Estimates from a network trained on simulations for real and hypothetical materials

| Formula | Symmetry | System | Functional | Remark | Result |
|---|---|---|---|---|---|
| Pd8Ti2Y | C2/m | - | ML-r2SCAN meta-GGA | - | energy of formation -0.66 eV/atom |
| Zn2SnSiAs4 | I-4 | Sb on Sn's site, in the growth that favours it most | ML-r²SCAN with HSE06 band edges | further charges may be stable | formation energy with Fermi level in mid gap 0.74 eV |
| Ta8Os3Ir5Ga3Al3Sn5 | R3m | - | ML-r2SCAN meta-GGA | - | bulk modulus 196 GPa |
| VZrPbAgO6 | R3m | neutral missing O atom, O-rich conditions | ML-r2SCAN meta-GGA | - | defect formation energy 3.64 eV |
| SrZnCr2O8 | R-3 | - | ML-r2SCAN meta-GGA | - | bulk modulus 62 GPa |
| BiAsS3 | P-3m1 | - | ML-r2SCAN meta-GGA | - | static permittivity 160 |
| AgMg2B3 | Cmcm | - | ML-r2SCAN meta-GGA | - | energy of formation -0.11 eV/atom |
| C16H22Cl2N2O6PdS2 | P-1 | - | ML-r²SCAN+rVV10 | - | mean electron mass 11.5 m_e |
| amorphous Y0.8B0.2O0.91N0.39 on GaN | - | - | ML-r²SCAN with hybrid band edges | a learned potential made the glass; this method failed a lab check | electron barrier 1.30 eV |
| CoSi2(111) [Fm-3m]/SrAg5(0001) [P6/mmm] interface | - | - | ML-r²SCAN+rVV10 | this method failed a lab check | work of separation 2.24 J/m² |
| amorphous Co74Al12W10Zr4 | - | - | ML-r2SCAN meta-GGA | a learned potential made the glass | formation energy 0.06 eV/atom |
| Co2O3 | Pbcn | missing O atom | ML-DD-RSH-CAM | further charges may be stable | transition level above valence band (+1/0) 1.79 eV |
| LaGdZn6Ni6Ge2Sb2 | P-3m1 | - | ML-r2SCAN meta-GGA | - | plasma frequency 3.76 eV |
| Ir6Rh4Cu2Sb8Te7Se9 | P3 | - | ML-r²SCAN+rVV10 | - | predicted band gap 0.04 eV |
| Bi2Ir3S2 | C2/m | (0 0 1) slab | ML-r²SCAN+rVV10 | - | surface energy 0.38 J/m2 |
| Ga4Ir4La3 | I-43m | - | ML-PBEsol+SOC | - | phonon-limited resistivity at 300 K 166 μΩ cm |
| V8ZrHf7As8 | I-43m | (2 1 0) slab | an ML model of the study of adsorption in HSE06+D4 (starting from r²SCAN's structures) | - | adsorption energy of N2 by HSE06+D4 -3.10 eV |
| RhInGe2 | P21 | - | ML-r2SCAN meta-GGA | - | shear modulus 46.8 GPa |
| Ca3Ni on top of a-HfO2 | - | - | ML-r2SCAN meta-GGA | a learned potential made the glass; this method failed a lab check | effective work function 3.25 eV |
| non-crystalline 44.7SiO2·17.8Y2O3·13.8Al2O3·23.7SrO | - | - | ML-r²SCAN+rVV10 | a learned potential made the glass | formation energy -3.37 eV/atom |
| CuAs10 | P-1 | - | ML-HSE06 hybrid DFT | - | predicted band gap 1.04 eV |
| FeNiCuS4 | Imma | (1 0 1) slab | ML-r2SCAN meta-GGA | - | work function 5.37 eV |
| BaCuCO3F2 | P63/m | (10-12) slab | ML-r2SCAN meta-GGA | - | surface energy 0.55 J/m2 |
| CdGd2Se4 | Fd-3m | - | ML-r2SCAN meta-GGA | without LO-TO splitting | top optical phonon 209 cm-1 |